## NaMnAmF₄ (space group Cmmm, orthorhombic)
ML-r²SCAN+U+rVV10 shifted to the HSE06 gap results
predicted energy difference ΔE (absorption onset minus band gap): 0.650 eV

## KScSiS₄ (space group P2₁, monoclinic)
ML-r²SCAN+rVV10 shifted to the HSE06 gap results
predicted energy difference ΔE (absorption onset minus band gap): 0.181 eV

## K₃Sr₃Cr₂Rh₃F₂₆ (space group P1̄, triclinic)
ML-r²SCAN+U shifted to the HSE06 gap results
predicted energy difference ΔE (absorption onset minus band gap): 0.000 eV

## Cs6SmPbF11 (space group P-1)
ML-r²SCAN shifted to the HSE06 gap results
remark: 4f levels left out
predicted energy difference ΔE (absorption onset minus band gap): 0.131 eV

## Ca₂CeReO₆ (space group C2/m, monoclinic)
ML-r²SCAN+U shifted to the HSE06 gap results
predicted energy difference ΔE (absorption onset minus band gap): 0.137 eV

## GaSbSe₃ (space group R3m, rhombohedral)
ML-r²SCAN+rVV10 shifted to the HSE06 gap results
predicted energy difference ΔE (absorption onset minus band gap): 0.423 eV

## AlZn4In7Se12S4 (space group P-42m)
ML-r²SCAN+rVV10 shifted to the HSE06 gap results
predicted energy difference ΔE (absorption onset minus band gap): 0.104 eV

## Cs₄Na₂Ge₂AtBr₉ (space group C2/c, monoclinic)
ML-r²SCAN+rVV10 shifted to the HSE06 gap results
predicted energy difference ΔE (absorption onset minus band gap): 0.073 eV

## Ca₃InCr₂Hf₂O₁₂ (space group P1, triclinic)
ML-r²SCAN+U shifted to the HSE06 gap results
predicted energy difference ΔE (absorption onset minus band gap): 0.060 eV

## C₇H₆O₂P₅ (space group P2₁, monoclinic)
ML-r²SCAN+rVV10 shifted to the HSE06 gap results
predicted energy difference ΔE (absorption onset minus band gap): 0.063 eV

## Mg₅CdO₆ (space group C2/m, monoclinic)
ML-r²SCAN shifted to the HSE06 gap results
predicted energy difference ΔE (absorption onset minus band gap): 0.666 eV

## ZnNiTi₈(PO₄)₁₂ (space group R3̄, rhombohedral)
ML-r²SCAN+U shifted to the HSE06 gap results
predicted energy difference ΔE (absorption onset minus band gap): 0.055 eV

## Rb₃(HSeO₄)(SeO₄) (space group P2₁/m, monoclinic)
ML-r²SCAN shifted to the HSE06 gap results
predicted energy difference ΔE (absorption onset minus band gap): 0.764 eV

## C₂₄H₃₂Cl₄Sb₈O₂U (space group P1̄, triclinic)
ML-r²SCAN+rVV10 shifted to the HSE06 gap results
predicted energy difference ΔE (absorption onset minus band gap): 0.210 eV

## ScAgMgF₆ (space group P4₂nm, tetragonal)
ML-r²SCAN shifted to the HSE06 gap results
predicted energy difference ΔE (absorption onset minus band gap): 0.831 eV

## Cs2RbFeF6 (space group P21/c)
ML-r²SCAN+U shifted to the HSE06 gap results
predicted energy difference ΔE (absorption onset minus band gap): 1.296 eV

## CsTlCrHgAsS₅ (space group C2/m, monoclinic)
ML-r²SCAN+rVV10 shifted to the HSE06 gap results
predicted energy difference ΔE (absorption onset minus band gap): 0.164 eV

## RbLiZrSe₃ (space group C2/m, monoclinic)
ML-r²SCAN shifted to the HSE06 gap results
predicted energy difference ΔE (absorption onset minus band gap): 0.252 eV

## LaSF (space group R3m, rhombohedral)
ML-r²SCAN+rVV10 shifted to the HSE06 gap results
predicted energy difference ΔE (absorption onset minus band gap): 0.152 eV

## Be2SnO4 (space group R-3)
ML-r²SCAN shifted to the HSE06 gap results
predicted energy difference ΔE (absorption onset minus band gap): 0.110 eV

## Ba3Tb2Al2O11 (space group P212121)
ML-r²SCAN shifted to the HSE06 gap results
remark: 4f levels left out
predicted energy difference ΔE (absorption onset minus band gap): 0.089 eV

## C7H6ClNO3S (space group P-1)
ML-r²SCAN+rVV10 shifted to the HSE06 gap results
predicted energy difference ΔE (absorption onset minus band gap): 0.065 eV

## K2PCl7 (space group Fm-3m)
ML-r²SCAN+rVV10 shifted to the HSE06 gap results
predicted energy difference ΔE (absorption onset minus band gap): 0.632 eV

## UTiCl₆ (space group C2/m, monoclinic)
ML-r²SCAN+U+rVV10 shifted to the HSE06 gap results
predicted energy difference ΔE (absorption onset minus band gap): 0.095 eV

## Ba3Cr2O7 (space group P-1)
ML-r²SCAN+U shifted to the HSE06 gap results
predicted energy difference ΔE (absorption onset minus band gap): 0.095 eV

## Sr3Hf3As4P2O24 (space group Pma2)
ML-r²SCAN shifted to the HSE06 gap results
predicted energy difference ΔE (absorption onset minus band gap): 0.575 eV

## Ba₃CaTi₄O₁₂ (space group Im3̄m, cubic)
ML-r²SCAN shifted to the HSE06 gap results
predicted energy difference ΔE (absorption onset minus band gap): 0.247 eV

## SrCa₂MoN₄ (space group Pbca, orthorhombic)
ML-r²SCAN shifted to the HSE06 gap results
predicted energy difference ΔE (absorption onset minus band gap): 0.088 eV

## H16C19SeN4O7 (space group P-1)
ML-r²SCAN+rVV10 shifted to the HSE06 gap results
predicted energy difference ΔE (absorption onset minus band gap): 0.053 eV

## BaLaLiTeS₂ (space group Cmcm, orthorhombic)
ML-r²SCAN+rVV10 shifted to the HSE06 gap results
predicted energy difference ΔE (absorption onset minus band gap): 0.625 eV

## CoGeO₃ (space group P1̄, triclinic)
ML-r²SCAN+U shifted to the HSE06 gap results
predicted energy difference ΔE (absorption onset minus band gap): 0.731 eV

## Y(CN₂)I (space group P2₁/m, monoclinic)
ML-r²SCAN shifted to the HSE06 gap results
predicted energy difference ΔE (absorption onset minus band gap): 0.531 eV